# Predictions of a model fitted to DFT (not calculations)

Q: What does ML-r²SCAN give for neutral V<sub>Sr</sub> in SrTa<sub>6</sub>Se<sub>12</sub> (P4/n) (Sr-rich limit)?
A: The defect formation energy is 3.78 eV.

Task: estimate the ML-r²SCAN result for neutral V<sub>La</sub> in LaPr<sub>3</sub>Ga<sub>4</sub>O<sub>12</sub> (Pm) (La-rich limit).
Answer: defect formation energy 13.67 eV

Q: What does ML-r²SCAN give for neutral V<sub>Mn</sub> in Hf<sub>2</sub>Mn<sub>3</sub>Co (R-3m) (Mn-rich limit)?
A: The defect formation energy is 2.41 eV.

Q: What does ML-r²SCAN give for neutral V<sub>O</sub> in Al<sub>3</sub>Cr<sub>4</sub>TiO<sub>12</sub> (R3) (O-rich limit)?
A: The defect formation energy is 5.84 eV.